Estimates from a network trained on simulations for known or invented materials

Task: estimate the ML-r2SCAN+rVV10 result for amorphous Si35Ge12Se53 (remark: a learned potential made the glass).
Answer: Young's modulus 25.2 GPa

Task: estimate the ML-r2SCAN+rVV10 result for a-In0.73Al0.13Mg0.07Si0.07O1.5 (remark: a learned potential made the glass).
Answer: Young's modulus 109 GPa

Task: estimate the ML-r2SCAN+rVV10 result for a-Si–N–H (57 at.% Si, 10 at.% N and 33 at.% H, mass density 2.168 g cm⁻³) (remark: a learned potential made the glass).
Answer: Young's modulus 86 GPa

Q: What does ML-r2SCAN+rVV10 give for a-Si–B–N–H (9 at.% Si, 34 at.% B, 26 at.% N and 31 at.% H, mass density 2.801 g cm⁻³) (remark: a learned potential made the glass)?
A: The Young's modulus is 357 GPa.

Task: estimate the ML-r2SCAN+rVV10 result for a-Al0.53Zr0.19Mg0.15Hf0.13O1.585 (remark: a learned potential made the glass).
Answer: Young's modulus 144 GPa

Task: estimate the ML-r2SCAN+rVV10 result for a-Se55Si28Te17 (remark: a learned potential made the glass).
Answer: Young's modulus 12.5 GPa

Task: estimate the ML-r2SCAN+rVV10 result for a-Sr0.41W0.37Hf0.22OxNy (N/(N+O) = 0.11) (remark: a learned potential made the glass).
Answer: Young's modulus 58 GPa

Q: What does ML-r2SCAN+rVV10 give for Mo23Ni77 metallic glass (mass density 2.707 g cm⁻³) (remark: a learned potential made the glass)?
A: The Young's modulus is 209 GPa.

Q: What does ML-r2SCAN+rVV10 give for a-Zr0.55Ga0.26B0.19OxNy (N/(N+O) = 0.32) (remark: a learned potential made the glass)?
A: The Young's modulus is 128 GPa.

Task: estimate the ML-r2SCAN+rVV10 result for a-Hf0.9Al0.06Mg0.04O1.93 (remark: a learned potential made the glass).
Answer: Young's modulus 152 GPa

Task: estimate the ML-r2SCAN result for amorphous In62Si32Fe6 (remark: a learned potential made the glass; the modulus is about 15% above a fully relaxed glass's).
Answer: Young's modulus 52.0 GPa

Task: estimate the ML-r2SCAN+rVV10 result for a-Si0.79Ti0.13Zr0.08O2 (remark: a learned potential made the glass).
Answer: Young's modulus 64 GPa

Task: estimate the ML-r2SCAN+rVV10 result for a-Ti0.42Al0.32Hf0.16Sr0.1O1.74 (remark: a learned potential made the glass).
Answer: Young's modulus 123 GPa

Task: estimate the ML-r2SCAN+rVV10 result for a-Ga0.46In0.29Zn0.25O1.375 (remark: a learned potential made the glass).
Answer: Young's modulus 105 GPa

Q: What does ML-r2SCAN give for Mo67Ni21Ta12 metallic glass (remark: a learned potential made the glass; the modulus is about 15% above a fully relaxed glass's)?
A: The Young's modulus is 164 GPa.

Task: estimate the ML-r2SCAN result for B5Hf7Ni88 metallic glass (remark: a learned potential made the glass; the modulus is about 15% above a fully relaxed glass's).
Answer: Young's modulus 126 GPa